Estimated by a model fitted to DFT

We ran surrogate r²SCAN+rVV10 on P6_3/m Nb3Se4(10-10) on top of Cmme Pb2OClF(001) (remark: this method failed a lab check: work of separation) and found that its work of separation is 0.78 J/m².
When Pm-3m ScPt(111) on top of I4/mmm Th2N2Te(101) is calculated with surrogate r²SCAN+rVV10 (remark: this method failed a lab check: work of separation), the work of separation is 1.52 J/m².
We ran surrogate r²SCAN+rVV10 on P-6m2 TaN(10-10) on top of P6_3/mmc Zr(10-11) and found that its work of separation is 3.79 J/m².
When Fd-3m LiZn(100) on R-3m SrCN2(01-12) is calculated with surrogate r²SCAN+rVV10 (remark: this method failed a lab check: work of separation), the work of separation is 0.63 J/m².
We ran surrogate r²SCAN+rVV10 on the Ir(001)/PbF2(111) (fluorite type) interface (remark: this method failed a lab check: a work of adhesion's change between two substrates) and found that its work of separation is 1.03 J/m².
When the Li(110)/B2O3(01−11) (trigonal boria type) interface is calculated with surrogate r²SCAN+rVV10 (remark: this method failed a lab check: a work of adhesion's change between two substrates), the work of separation is 1 J/m².
We ran surrogate r²SCAN+rVV10 on Im-3m Mo(111) on Fm-3m Al(111) and found that its work of separation is 3.96 J/m².
We ran surrogate r²SCAN+rVV10 on R-3 CaPtF6(01-12) on top of P-3m1 BaMg2Bi2(0001) and found that its work of separation is 1.08 J/m².
When Fddd Ag2SO4(001) on top of R-3 NaBiO3(0001) is calculated with surrogate r²SCAN+rVV10, the work of separation is 0.64 J/m².
We ran surrogate r²SCAN+rVV10 on Cmc2_1 HfGeTe4(010) on top of R-3m Bi2Se3(0001) and found that its work of separation is 0.18 J/m².
When Fm-3m Ac(110) on top of P-4m2 AlGaAs2(112) [zincblende (110)] is calculated with surrogate r²SCAN+rVV10 (remark: this method failed a lab check: work of separation), the work of separation is 1.9 J/m².
We ran surrogate r²SCAN+rVV10 on Pnma IrGe(011) on top of Pnma FeB(001) and found that its work of separation is 3.03 J/m².
We ran surrogate r²SCAN+rVV10 on P-43m Cu3TaS4(100) on top of Fm-3m LiBr(100) and found that its work of separation is 0.65 J/m².
We ran surrogate r²SCAN+rVV10 on P2_1/m HfTe3(001) on top of P6_3/mmc Hf2S(0001) and found that its work of separation is 2.53 J/m².
We ran surrogate r²SCAN+rVV10 on F-43m GaAs(111)B on top of P6_3/mmc YSF(0001) and found that its work of separation is 0.66 J/m².
We ran surrogate r²SCAN+rVV10 on Cmcm CaAg(010) on top of Cmcm TiSi2(010) and found that its work of separation is 1.81 J/m².